Formula & Space group & Theory & Result \\
\hline
Ta4Ni6Bi3S5 & I4/mmm & ML-r2SCAN+rVV10 & atomization energy per atom with SOC 5.13 eV atom⁻¹ \\
ordered InSb0.8As0.2 & I4/mmm & ML-r2SCAN+rVV10 & volume-specific absorption cross-section σ_abs/V of a small sphere in H₂O (700–1350 nm) 3.99 μm²/μm³ \\
hexagonal Mo2GaC (0001) deposited on cubic NaF (100) & - & ML-r2SCAN+rVV10 & shortest distance across the interface 2.32 Å \\
KGeTaO5 & P2_1/c & ML-r2SCAN shifted to the HSE06 gap & photon energy at which the direct absorption coefficient reaches 10 μm⁻¹ 5.96 eV \\